# A fitted model's guesses

We ran ML-DFT (r2SCAN) on CuInSe$_{3}$Zn in C222 and found that its heat of formation is -0.64 eV/atom.
When Ge$_{3}$W$_{4}$ in P4/nmm is calculated with ML-DFT (r2SCAN), the heat of formation is 0.16 eV/atom.
We ran ML-DFT (r2SCAN) on Ba4SrMg in Pmmm and found that its heat of formation is 0.02 eV/atom.
We ran ML-DFT (r2SCAN) on Ge$_{2}$K$_{4}$Ni$_{6}$Si$_{23}$Zn$_{4}$ in P$\bar{3}$m1 and found that its heat of formation is -0.16 eV/atom.
We ran ML-r2SCAN+U on CrAs4O12 in P21 and found that its heat of formation is -1.39 eV/atom.
When AgCuMn$_{2}$Pu$_{4}$S$_{10}$ in C2/m is calculated with ML-r2SCAN+rVV10, the heat of formation is -1.49 eV/atom.
When NbO$_{4}$Pr in I4$_{1}$md is calculated with ML-DFT (PBEsol), the heat of formation is -3.08 eV/atom.
We ran ML-r2SCAN+rVV10 on Y3O2S2 in R-3m and found that its heat of formation is -3.14 eV/atom.
We ran ML-DFT (r2SCAN) on Co$_{18}$O$_{38}$V in R$\bar{3}$ and found that its heat of formation is -1.06 eV/atom.
We ran ML-DFT (r2SCAN) on Zn3Au6Cd in P21/m and found that its heat of formation is -0.18 eV/atom.
When Mo$_{6}$O$_{33}$SUZn$_{9}$ in C2/c is calculated with ML-r2SCAN+rVV10, the heat of formation is -1.99 eV/atom.
When Co$_{35}$Ni$_{21}$Ta$_{3}$W$_{5}$ in P4$_{2}$/mcm is calculated with ML-DFT (r2SCAN), the heat of formation is -0.01 eV/atom.
When Mg$_{6}$O$_{7}$Sn in R$\bar{3}$m is calculated with ML-DFT (r2SCAN), the heat of formation is -2.60 eV/atom.
When La2Zn3Si in Fmmm is calculated with ML-DFT (r2SCAN), the heat of formation is -0.54 eV/atom.
When Y8AlSc23O48 in P1 is calculated with ML-DFT (r2SCAN), the heat of formation is -3.83 eV/atom.
When Hf$_{3}$NPt in Cmcm is calculated with ML-DFT (r2SCAN), the heat of formation is -1.36 eV/atom.
We ran ML-hybrid DFT (HSE06) on As$_{4}$Tl in Cc and found that its heat of formation is 0.02 eV/atom.
When C$_{4}$H$_{16}$B$_{2}$N$_{2}$ in Pm is calculated with ML-r2SCAN+rVV10, the heat of formation is -0.21 eV/atom.
We ran ML-DFT (r2SCAN) on AuZr in C2/m and found that its heat of formation is -0.58 eV/atom.
When Co$_{2}$N$_{3}$Ni$_{2}$Y$_{3}$ in I4/mmm is calculated with ML-DFT (r2SCAN), the heat of formation is -1.00 eV/atom.
When Nb5Mo4Rh in Pmc21 is calculated with ML-DFT (r2SCAN), the heat of formation is -0.16 eV/atom.
When Se$_{9}$SiSn$_{4}$Sr$_{3}$ in P6$_{3}$/mmc is calculated with ML-r2SCAN+rVV10, the heat of formation is -1.07 eV/atom.
When CaGe$_{2}$Ni$_{3}$ in Ibam is calculated with ML-DFT (r2SCAN), the heat of formation is -0.43 eV/atom.
When Zr3SiO6 in Pmm2 is calculated with ML-r2SCAN+U, the heat of formation is -3.24 eV/atom.
We ran ML-r2SCAN+U on CaO$_{6}$VYZn in P2$_{1}$ and found that its heat of formation is -2.91 eV/atom.
We ran ML-r2SCAN+U on Al$_{5}$Cu$_{5}$GeO$_{12}$ in Pm and found that its heat of formation is -2.28 eV/atom.
We ran ML-DFT (PBEsol) on Cd$_{2}$Pt$_{3}$Sc in P6$_{3}$/mmc and found that its heat of formation is -0.70 eV/atom.
We ran ML-r2SCAN+U on Fe$_{5}$O$_{8}$Si in P4/n and found that its heat of formation is -1.89 eV/atom.
We ran ML-r2SCAN+rVV10 on BiLa$_{2}$Li$_{3}$Se$_{6}$ in C2/m and found that its heat of formation is -1.59 eV/atom.
We ran ML-r2SCAN+rVV10 on AsSeSi in Pca2$_{1}$ and found that its heat of formation is -0.24 eV/atom.
We ran ML-r2SCAN+U on BF$_{7}$S in F23 and found that its heat of formation is -2.38 eV/atom.
When Be$_{4}$Cd$_{12}$SSe$_{15}$ in P1 is calculated with ML-r2SCAN+rVV10, the heat of formation is -0.76 eV/atom.